## Co3ZnB2 (space group C2/m)
ML-r²SCAN results
interband ε2 at 5 eV: 9.9

## CaMo2Ni2Sr (space group P63mc)
ML-r²SCAN results
interband ε2 at 5 eV: 5.26

## B12Ge2Ni4Ru15 (space group Pmmm)
ML-r²SCAN results
interband ε2 at 5 eV: 10.5

## Ba3Pd2Sn3 (space group Cmcm)
ML-r2SCAN+rVV10 results
interband ε2 at 5 eV: 5.48